Approximate values from a learned model (not calculations).

We ran ML-RPBE on a K<sub>3</sub>NaFe<sub>2</sub>O<sub>8</sub>(111) slab (Cm) and found that its energy of oxygen adsorption with the revised Perdew–Burke–Ernzerhof (RPBE) functional is 2.6 eV.
We ran an ML model of the study of adsorption in HSE06 (starting from r2SCAN+rVV10's structures) on a CdMg<sub>3</sub>Ta<sub>2</sub>N<sub>6</sub>(001) slab (P2<sub>1</sub>) and found that its E<sub>ads</sub>(S) from HSE06 is -0.2 eV.
We ran an ML model of the study of adsorption in HSE06 (starting from r2SCAN's structures) on the (30-1) surface of Fe4Cu3Si2B2 (C2) and found that its E<sub>ads</sub>(H) from HSE06 is -0.6 eV.
We ran ML-RPBE on a V<sub>4</sub>ZnAlN<sub>2</sub>(10-11) slab (P-6m2) and found that its CO adsorption energy (RPBE) is -1.8 eV.
We ran ML-RPBE on a HfLu<sub>2</sub>Al<sub>5</sub>(101) slab (I4/mmm) and found that its energy of hydrogen adsorption with the revised Perdew–Burke–Ernzerhof (RPBE) functional is -0.6 eV.
When the (21-31) surface of Sr6Ta7O21 (R-3) is calculated with an ML model of the study of adsorption in HSE06 (starting from r2SCAN's structures), the E<sub>ads</sub>(H) from HSE06 is -1.0 eV.
We ran an ML model of the study of adsorption in HSE06 (starting from r2SCAN's structures) on the (10-10) surface of La2MgNi9 (R3m) and found that its E<sub>ads</sub>(F) from HSE06 is -2.2 eV.
When a CuAl<sub>3</sub>As<sub>2</sub>S<sub>2</sub>(001) slab (P-4m2) is calculated with an ML model of the study of adsorption in HSE06 (starting from r2SCAN's structures), the E<sub>ads</sub> of CO (HSE06) is -0.5 eV.
When a SrErAl<sub>3</sub>SiO<sub>3</sub>N<sub>4</sub>(20-23) slab (P6<sub>3</sub>mc) is calculated with ML-RPBE, the energy of nitrogen adsorption with the revised Perdew–Burke–Ernzerhof (RPBE) functional is 0.8 eV.
When a C16 Zr<sub>2</sub>Rh(213) slab is calculated with ML-RPBE, the energy of hydrogen adsorption with the revised Perdew–Burke–Ernzerhof (RPBE) functional is -0.9 eV.
We ran an ML model of the study of adsorption in HSE06 (starting from r2SCAN's structures) on a SNi<sub>2</sub>Si<sub>6</sub>(031) slab (Immm) and found that its E<sub>ads</sub>(H) from HSE06 is -0.3 eV.
When a Ra<sub>2</sub>Ag<sub>2</sub>Te<sub>3</sub>(10-1) slab (C2/m) is calculated with ML-r2SCAN, the *NH<sub>3</sub> adsorption energy ΔE from r2SCAN is -0.7 eV.
We ran ML-RPBE on the (011) surface of InTaO4 (Cmcm) and found that its OH adsorption energy (RPBE) is 1.6 eV.
We ran an ML model of the study of adsorption in HSE06 (starting from r2SCAN's structures) on a Sr<sub>2</sub>Au<sub>2</sub>BiAs(0001) slab (P-3m1) and found that its E<sub>ads</sub> of CH<sub>3</sub> (HSE06) is 0.8 eV.
We ran an ML model of the study of adsorption in HSE06 (starting from r2SCAN's structures) on a Na<sub>4</sub>CeHfGe<sub>2</sub>O<sub>10</sub>(110) slab (P2<sub>1</sub>/c) and found that its E<sub>ads</sub> of OH (HSE06) is 1.2 eV.
We ran an ML model of the study of adsorption in HSE06 (starting from r2SCAN's structures) on a Cu<sub>4</sub>Ba<sub>2</sub>S(001) slab (P4/nmm) and found that its E<sub>ads</sub> of CO (HSE06) is -0.6 eV.
When a Sr<sub>2</sub>Rh<sub>3</sub>PdGa<sub>4</sub>(100) slab (P-4m2) is calculated with ML-RPBE, the energy of nitrogen adsorption with the revised Perdew–Burke–Ernzerhof (RPBE) functional is 0.3 eV.
When a V<sub>2</sub>CdN(10-10) slab (P6<sub>3</sub>/mmc) is calculated with ML-r2SCAN, the ΔE_F* (r2SCAN) is -1.9 eV.
We ran an ML model of the study of adsorption in HSE06+D4 (starting from r2SCAN's structures) on the (001) surface of ZrHgTc (Pnma) and found that its energy of adsorption of OH from the D4-corrected HSE06 hybrid functional is 0.0 eV.
We ran ML-RPBE on a Ca<sub>2</sub>Cu<sub>12</sub>Cd<sub>5</sub>(0001) slab (R-3m) and found that its energy of chlorine adsorption with the revised Perdew–Burke–Ernzerhof (RPBE) functional is -1.8 eV.
We ran ML-BEEF-vdW, on RPBE's structures on a Mg<sub>4</sub>Zr<sub>4</sub>Ta<sub>2</sub>Mo<sub>6</sub>In<sub>2</sub>Ti<sub>9</sub>(001) slab (C2/m) and found that its H adsorption energy (BEEF-vdW) is -0.3 eV.
When the (001) surface of VPdP4 (P21/c) is calculated with ML-RPBE, the COOH adsorption energy (RPBE) is -0.2 eV.
When a LiAuSe<sub>2</sub>(31-1) slab (C2/m) is calculated with ML-RPBE, the energy of nitrogen adsorption with the revised Perdew–Burke–Ernzerhof (RPBE) functional is 2.2 eV.
We ran an ML model of the study of adsorption in HSE06 (starting from r2SCAN's structures) on a Nb<sub>5</sub>Sb<sub>4</sub>(110) slab (I4/m) and found that its E<sub>ads</sub>(H) from HSE06 is 0.1 eV.